Calculated results with some random noise added

* Hf0.5Zr0.5O2 in hafnia's polar orthorhombic form, with Hf and Zr in alternate (001) planes, Mg on the Hf site paired with a Sr_Hf substitution: approximate HSE06 (remark: the host may rearrange around Mg_Hf(0)) binding energy, neutral complex from neutral partners 1.78 eV
* silicon, Bi on the Si site next to an O interstitial: approximate HSE06 binding energy for E_F pinned at mid-gap 0.36 eV
* zinc-blende AlAs, O_As-Si_Al pair: approximate HSE06 equilibrium binding energy at mid-gap 0.52 eV
* Al2O3 in C2/m, migration of interstitial Sb, θ-phase, charge -1: approximate r2SCAN kinetic barrier to long-range diffusion (along [0 1 0]) 0.01 eV